Calculated results with some random noise added

approximate hybrid DFT (HSE06) predicts that the boron-oxygen pair (BSi–ON) in β-silicon nitride has a binding energy of the complex (energy cost of separating the pair) for Fermi energy at the valence band edge of 1.56 eV.
approximate hybrid DFT (HSE06) predicts that the scandium-scandium pair (ScZr–ScZr) in monoclinic zirconia (No. 14) has a binding energy of the complex (energy cost of separating the pair) for neutral defects of 1.23 eV.